Surrogate-model predictions for materials that may not exist.

Crystal	Space group	Functional	Plasma frequency [eV]
Sc4CO2Cl	Aea2, no. 41	ML-r²SCAN	3.3
Ca16Mg7Co32P24S	P-4m2, no. 115	ML-r²SCAN	2.1